Q: What does ML-r2SCAN and r2SCAN+rVV10 give for orthorhombic NaCuUTe₃ (Cmcm, no. 63)?
A: The ε_ion is 6.2.

Q: What does ML-r2SCAN+U and HSE06 give for orthorhombic SrCrO₃ (Ama2, no. 40)?
A: The ε_ion is 25.2.

Task: estimate the ML-r2SCAN+U and HSE06 result for GaCrSbO6 (P42nm).
Answer: ε_ion 14.6

Q: What does ML-r2SCAN give for Ca7Hf2MgO12 (P4mm)?
A: The ε_ion is 16.6.